melt-quenched amorphous Si0.64La0.17Sr0.12Nb0.07O1.83; ML-r²SCAN with HSE06's shift (remark: a learned potential made the glass; this method failed a lab check); predicted Tauc gap: 5.16 eV
K(110) on PbF2(111) (fluorite structure); ML-r²SCAN+rVV10 (remark: this method failed a lab check); ideal work of separation: 0.55 J/m2